Source of all values: a machine-learned model estimating the named method's output, not calculations or measurements. Some random noise has been added.

Applied to Mo at an interstitial site next to substitutional Mo on the Si site in silicon, surrogate HSE06 gives the neutral-pair binding energy (positive when the pair is more stable than its separate neutral parts) as 2.0 eV.
In surrogate HSE06, the pair dissociation energy (energy needed to split the neutral pair into isolated neutral defects) associated with interstitial Cr paired with substitutional Cu at nearest-neighbour distance in Si is about 2.21 eV.
System: one Cr atom in an interstitial position paired with substitutional Pd on the Ge site at nearest-neighbour distance in SiGe (F-43m); functional: surrogate HSE06; pair binding energy (neutral charge states, negative if unbound): 1.9 eV.
The surrogate HSE06 number for the binding energy (cost of moving the two defects far apart, all species neutral) of the nearest-neighbour configuration of substitutional Hf on the Ge site and one Co atom in an interstitial position in Ge is about 1.21 eV.
The binding energy (cost of moving the two defects far apart, all species neutral) that surrogate HSE06 assigns to a substitutional Mo atom immediately neighbouring a single Ti interstitial in germanium is about 2.1 eV.
When a defect pair in SiGe, ordered as zinc blende (the real alloy is random) with one Mg atom in place of a host Si atom next to interstitial Ru is treated with surrogate HSE06, the pair dissociation energy (energy needed to split the neutral pair into isolated neutral defects) is 2.1 eV.
The table lists the surrogate HSE06 association energy (energy released on pairing, with all species neutral) for Si (Fd-3m) with Sb on a host lattice site sitting right next to substitutional Mn on the Si site as about 1.7 eV.
In this work, the association energy (energy released on pairing, with all species neutral) for N substituting for Ge immediately neighbouring one vanadium atom in an interstitial position in SiGe at the surrogate HSE06 level is 2.84 eV.
Turning to the Ge-on-Si substitution paired with Mn on the Si sublattice at nearest-neighbour distance in Si (Fd-3m), the surrogate HSE06 binding energy (drop in energy from two distant neutral defects to one neutral pair) amounts to about -0.37 eV.
For the interstitial detachment energy (cost of moving the added interstitial far from the cluster, all species neutral) for S at an interstitial site trapped by the vacancy-centred B4V cluster in Si, the surrogate HSE06 value is 4.8 eV.
Using surrogate HSE06, we find that the capture energy (drop in energy on adding one neutral interstitial to the neutral cluster) for an interstitial Ta atom held at the vacancy-centred Mg3V cluster in germanium is about 2.80 eV.
